Estimated by a model fitted to DFT

{"formula": "IrGe(101)/La2Si2O7(001)", "xc": "estimated r2SCAN+rVV10", "remark": "this method failed a lab check: work of separation", "work of separation (WoS) [J/m^2]": 0.97}
{"formula": "BaPd(010)/Rb2ZnCl4(010)", "xc": "estimated r2SCAN+rVV10", "remark": "this method failed a lab check: work of separation", "work of separation (WoS) [J/m^2]": 0.23}
{"formula": "P21/c Co2Al9(101) on R-3m PdCoO2(01-12)", "xc": "estimated r2SCAN+rVV10", "work of separation (WoS) [J/m^2]": 2.76}
{"formula": "Pt(111)/Tm2O2S(0001)", "xc": "estimated r2SCAN+rVV10", "remark": "this method failed a lab check: work of separation", "work of separation (WoS) [J/m^2]": 1.5}
{"formula": "Im-3m K(100) on P6/mmm ScB2(0001)", "xc": "estimated r2SCAN+rVV10", "work of separation (WoS) [J/m^2]": 1.72}
{"formula": "tetragonal MoO2(001)/CsPbCl3(100)", "xc": "estimated r2SCAN+rVV10", "remark": "this method failed a lab check: work of separation", "work of separation (WoS) [J/m^2]": 0.96}
{"formula": "Pm-3m TbMg(110) on P63/mmc Ti2AlN(0001)", "xc": "estimated r2SCAN+rVV10", "work of separation (WoS) [J/m^2]": 2.88}
{"formula": "BiOCl(001) (matlockite structure)–Cd(0001) interface", "xc": "estimated r2SCAN+rVV10", "remark": "this method failed a lab check: a work of adhesion's change between two substrates", "interfacial cleavage energy [J/m^2]": 0.36}
{"formula": "Zr3GeO8(001)/K2PtS2(001)", "xc": "estimated r2SCAN+rVV10", "work of separation (WoS) [J/m^2]": 0.59}
{"formula": "monoclinic MoO2(10-1)/Cu(111)", "xc": "estimated r2SCAN+rVV10", "work of separation (WoS) [J/m^2]": 1.33}
{"formula": "P63/mmc Dy(10-10) on I4/mcm Cr5B3(001)", "xc": "estimated r2SCAN+rVV10", "work of separation (WoS) [J/m^2]": 3.99}
{"formula": "Cmce CoGe2(110) on I-4 Zr3Te(101)", "xc": "estimated r2SCAN+rVV10", "work of separation (WoS) [J/m^2]": 3.06}